Surrogate-model predictions

the interface between K(110) and SrVO3(110) (cubic perovskite structure) was studied in ML-predicted r²SCAN+rVV10 (remark: this method has passed no lab check, and failed one on pairs that react), where its reversible work per unit area to separate the interface into two free surfaces equals 0.83 J/m2.

the interface between AgMg(110) and MgGa2O4(001) (spinel structure) was studied in ML-predicted r²SCAN+rVV10 (remark: this method failed a lab check: a work of adhesion's change between two substrates), where its reversible work per unit area to separate the interface into two free surfaces equals 0.8 J/m2.

Within ML-predicted r²SCAN+rVV10, the cubic Pd13Te3(111)/tetragonal PdHg(110) interface is found to have a work per unit area to separate the interface into two free surfaces of 2.5 J/m2.

P63/mmc Ta2GaC(0001) on Pm-3m TbMg(110) was studied in ML-predicted r²SCAN+rVV10, where its work per unit area to separate the interface into two free surfaces equals 3.03 J/m2.

Within ML-predicted r²SCAN+rVV10, the tetragonal SnO2(100)/rock-salt LiI(100) interface is found to have a work per unit area to separate the interface into two free surfaces of 0.42 J/m2.

the monoclinic HgCdO2(100)/PuBr3-type DyCl3(001) interface was studied in ML-predicted r²SCAN+rVV10, where its work per unit area to separate the interface into two free surfaces equals 0.33 J/m2.

Within ML-predicted r²SCAN+rVV10, the orthorhombic Ir2Si(100)/monoclinic NbTe2(20-1) interface is found to have a work per unit area to separate the interface into two free surfaces of 1.78 J/m2.

the fcc Al(100)/cubic CsCl(110) interface was studied in ML-predicted r²SCAN+rVV10 (remark: this method failed a lab check: work of separation), where its work per unit area to separate the interface into two free surfaces equals 0.29 J/m2.

the C15 LuIr2(100)/tetragonal YSi2(001) interface was studied in ML-predicted r²SCAN+rVV10, where its work per unit area to separate the interface into two free surfaces equals 4 J/m2.

Within ML-predicted r²SCAN+rVV10, R-3m NaHF2(11-20) on Fm-3m CdF2(110) is found to have a work per unit area to separate the interface into two free surfaces of 0.83 J/m2.

Within ML-predicted r²SCAN+rVV10, the orthorhombic Ca3VN3(001)/tetragonal AgGaS2(101) interface is found to have a work per unit area to separate the interface into two free surfaces of 1.38 J/m2.

the hexagonal NiAs(10-10)/hexagonal V2AlC(0001) interface was studied in ML-predicted r²SCAN+rVV10, where its work per unit area to separate the interface into two free surfaces equals 3.65 J/m2.

the interface between AgMg(110) and Mo-terminated MoB2(0001) (rhombohedral MoB2 structure) was studied in ML-predicted r²SCAN+rVV10 (remark: this method has passed no lab check, and failed one on pairs that react), where its reversible work per unit area to separate the interface into two free surfaces equals 3.07 J/m2.

the tetragonal BaTe2(112)/orthorhombic Cs2P3(001) interface was studied in ML-predicted r²SCAN+rVV10, where its work per unit area to separate the interface into two free surfaces equals 0.29 J/m2.

Within ML-predicted r²SCAN+rVV10, the D022 NbGa3(101)/L12 HfIr3(100) interface is found to have a work per unit area to separate the interface into two free surfaces of 4.72 J/m2.

I41/amd TaBO4(100) on Fm-3m Li2O(111) was studied in ML-predicted r²SCAN+rVV10, where its work per unit area to separate the interface into two free surfaces equals 1.53 J/m2.